# Output of a DFT surrogate

With ML-r²SCAN, we obtain for Au4SnSb (C2/m, No. 12) a real permittivity ε′ at 633 nm of -21.0.
With ML-r²SCAN, we obtain for Pd2In (C2/m, No. 12) a real permittivity ε′ at 633 nm of -7.6.
Calculations on Ba2PdVO6 (Fm-3m) with ML-r²SCAN+U yield a real permittivity ε′ at 633 nm of 4.4.
Calculations on Mn2NiIr9 (P4/mmm, No. 123) with ML-r²SCAN yield a real permittivity ε′ at 633 nm of -16.3.
Calculations on La6ZnIn5 (Cmmm) with ML-r²SCAN yield a real permittivity ε′ at 633 nm of -3.0.
With ML-r²SCAN+rVV10, we obtain for La8ZnAs3Te4 (R-3m, No. 166) a real permittivity ε′ at 633 nm of 4.4.
Calculations on MgAg2InGe (I4mm, No. 107) with ML-r²SCAN yield a real permittivity ε′ at 633 nm of -5.3.
With ML-r²SCAN, we obtain for ZrNiAs2 (P4/nmm, No. 129) a real permittivity ε′ at 633 nm of -3.6.
With ML-r²SCAN, we obtain for Ac2AgZn5 (Cmcm, No. 63) a real permittivity ε′ at 633 nm of -10.2.
Calculations on Y2Pt4BaGa3 (I-43m) with ML-r²SCAN yield a real permittivity ε′ at 633 nm of -2.7.
With ML-r²SCAN, we obtain for Ca2MgIr5Si2 (P4/mbm) a real permittivity ε′ at 633 nm of -1.3.
With ML-r²SCAN, we obtain for Zr2RhIn (P4/mmm, No. 123) a real permittivity ε′ at 633 nm of 1.6.
Calculations on Hf2TaN2 (P3m1, No. 156) with ML-r²SCAN yield a real permittivity ε′ at 633 nm of 1.5.
With ML-r²SCAN, we obtain for YAl2 (P2, No. 3) a real permittivity ε′ at 633 nm of 1.9.
With ML-r²SCAN, we obtain for Ca3In5Cu6Pd9Au (P6/mmm, No. 191) a real permittivity ε′ at 633 nm of -9.1.
With ML-r²SCAN, we obtain for CaFe2Zn4 (I4/mmm, No. 139) a real permittivity ε′ at 633 nm of -0.2.
With ML-r²SCAN+rVV10, we obtain for Ni3PdTe8 (I4/mmm, No. 139) a real permittivity ε′ at 633 nm of -11.3.
With ML-r²SCAN+rVV10, we obtain for Sc3Sb2TeCO2 (Pm, No. 6) a real permittivity ε′ at 633 nm of 9.1.
With ML-r²SCAN, we obtain for Fe4Ni5Te3S4 (P-43m, No. 215) a real permittivity ε′ at 633 nm of 1.8.
Calculations on Y8PtSb4Se3 (R-3m, No. 166) with ML-r²SCAN+rVV10 yield a real permittivity ε′ at 633 nm of 6.4.
Calculations on Nb14PdPt (Cmmm) with ML-r²SCAN yield a real permittivity ε′ at 633 nm of -11.6.
Calculations on Sc10Al5P14IrPd18 (P-6) with ML-r²SCAN yield a real permittivity ε′ at 633 nm of 6.0.
Calculations on CaPd3As2 (C2/m, No. 12) with ML-r²SCAN yield a real permittivity ε′ at 633 nm of -3.9.
Calculations on Ca2Pt8P (Amm2, No. 38) with ML-r²SCAN yield a real permittivity ε′ at 633 nm of -8.1.
With ML-r²SCAN, we obtain for CaPd2GeP (P4/nmm, No. 129) a real permittivity ε′ at 633 nm of -9.3.
Calculations on Ca3PmAu6Rh4 (Imm2, No. 44) with ML-r²SCAN yield a real permittivity ε′ at 633 nm of -5.1.
Calculations on MgV2B6 (P6/mmm, No. 191) with ML-r²SCAN yield a real permittivity ε′ at 633 nm of 0.2.
Calculations on Hf5GeSb2 (I4/mcm, No. 140) with ML-r²SCAN yield a real permittivity ε′ at 633 nm of 1.6.
With ML-r²SCAN, we obtain for Ti2MgC (R-3m, No. 166) a real permittivity ε′ at 633 nm of -0.5.
With ML-r²SCAN, we obtain for Ti5In2Fe5Ni4Ru4 (C2, No. 5) a real permittivity ε′ at 633 nm of 6.8.
With ML-r²SCAN, we obtain for Pd5Se4 (I4/m, No. 87) a real permittivity ε′ at 633 nm of -6.9.
Calculations on Ca2RhBi8 (P4/mmm, No. 123) with ML-r²SCAN yield a real permittivity ε′ at 633 nm of -15.1.